# ML estimates (not first-principles results)

Calculations on the β-Al0.5Ga1.5O3/β-Al0.25In0.25Ga1.5O3 heterojunction (substrate: β-Al0.25Ga1.75O3(−201)) with an ML model of a dielectric-dependent hybrid with spin–orbit coupling (remark: this method failed a lab check) yield an electron barrier from the first layer into the second of -0.26 eV.